Estimates from a network trained on simulations for materials that may not exist (not simulated directly).

Q: What does ML-r²SCAN+rVV10 give for the tetragonal W5Si3(100)/cubic GaAs(110) interface (remark: this method failed a lab check)?
A: The ideal work of separation is 1.74 J/m².

Q: What does ML-r²SCAN+rVV10 give for Se62Ge20As18 glass (remark: a learned potential made the glass)?
A: The per-atom formation energy is -0.13 eV per atom.

Task: estimate the ML-HSE06 with spin–orbit coupling result for the In0.125Al0.0625Ga0.8125As–AlSb heterointerface, pseudomorphic on InP(110) (remark: this method failed a lab check).
Answer: electron barrier from In0.125Al0.0625Ga0.8125As into AlSb 0.66 eV

Q: What does ML-r²SCAN+rVV10 with HSE06 band edges give for monolayer WSSe (Se side down) on Ni(100) (remark: this method failed a lab check)?
A: The electron injection barrier is 0.98 eV.

Q: What does ML-r²SCAN with HSE06 band edges give for a Nb substitutional on Hf (Nb_Hf) in ferroelectric orthorhombic hafnium(IV) oxide (remark: further charges may be stable)?
A: The (+1/0) thermodynamic transition level above the valence band edge is 3.70 eV.

Q: What does ML-DD-RSH-CAM give for Cl on S's site in RbGe2S3 [R-3m] (remark: further charges may be stable)?
A: The (+1/0) thermodynamic transition level above the valence band edge is 1.91 eV.

Task: estimate the ML-r2SCAN result for Sr8Ca12Te5S15 [#95].
Answer: formation energy from the elements -2.29 eV per atom

Task: estimate the ML-r²SCAN+rVV10 result for the Li2Ge3S4(10-11) surface [#166].
Answer: surface energy σ 0.40 J/m²

Q: What does ML-r2SCAN give for Ca4Y14GaCu [#44]?
A: The Drude plasma energy ħΩ_p is 1.22 eV.

Task: estimate the ML-r²SCAN+rVV10 result for R-3m RbTbS2(0001) on P63mc AlN(0001)A, fit 3 (remark: this method failed a lab check).
Answer: ideal work of separation 0.27 J/m²

Task: estimate the ML-r²SCAN with HSE06 band edges result for a Ce substitutional on Sr (Ce_Sr) in Sr2CoTaO6 [#225] (remark: further charges may be stable).
Answer: (+1/0) thermodynamic transition level above the valence band edge 3.60 eV

Task: estimate the ML-r2SCAN result for Y2AlIn3F18 [#148] (temp. 300 K).
Answer: lattice contribution to thermal conductivity in the isotopically pure limit 1.74 W/(m·K)

Task: estimate the ML-r²SCAN+rVV10 result for Li(110) deposited on MnP-structured PtSi(011) (remark: this method failed a lab check).
Answer: ideal work of separation 2.41 J/m²

Q: What does ML-PBEsol give for TiTa3Mn8 [#156]?
A: The bulk modulus B0 is 261 GPa.

Q: What does ML-r2SCAN give for Ba2PtAu3 [#25]?
A: The bulk modulus B0 is 57 GPa.

Task: estimate the ML-HSE06 with spin–orbit coupling result for AlAs0.4375P0.5625/Al0.25Ga0.75As on GaAs(001) (remark: this method failed a lab check).
Answer: hole barrier from AlAs0.4375P0.5625 into Al0.25Ga0.75As -0.63 eV